Source of all values: a machine-learned model estimating the named method's output, not calculations or measurements. Some random noise has been added.

In the case of the Mo_i defect attached to the S4V complex in germanium, the sequential binding energy (energy with which the preformed neutral cluster holds one further neutral interstitial) from surrogate HSE06 is 1.72 eV.
In this work, the interstitial trapping energy for the Ag interstitial trapped by a complex of one vacancy and two C on adjoining lattice sites in silicon (remark: all defects neutral) at the surrogate HSE06 level is 4.37 eV.
This section concerns the defect in germanium made by adding an extra Mo atom between lattice sites to the vacancy-centred C3V cluster (remark: all defects neutral), whose binding energy of the added interstitial in surrogate HSE06 is 4.82 eV.
The trap binding energy (last interstitial only, all species neutral, positive if trapped) for an extra Ag atom between lattice sites held at a vacancy with four N on neighbouring lattice sites in silicon, according to surrogate HSE06, is 2.05 eV.
Next is the complex formed when an extra Hf atom between lattice sites joins the dopant-decorated vacancy SeV in Ge, where surrogate HSE06 puts the capture energy (drop in energy on adding one neutral interstitial to the neutral cluster) at about 2.9 eV.
For reference, the surrogate HSE06 interstitial trapping energy (energy before capture minus energy after, neutral charge states throughout) for the Au_i defect held at the Sn3V complex in Si is 3.8 eV.
Property: neutral complex binding energy; system: substitutional N directly beside the Cr interstitial in germanium; surrogate HSE06 value: 3.1 eV.
Based on surrogate HSE06, the interstitial-to-cluster binding energy for the complex formed when an extra Nb atom between lattice sites joins the SiV complex in germanium (remark: all defects neutral) is estimated at 3.1 eV.
Q: What is the surrogate HSE06 pairing energy (isolated neutral defects minus neutral pair, positive if bound) for a pair of adjacent defects in Si comprising Au substituting for Si and O substituting for Si? A: 1.8 eV.
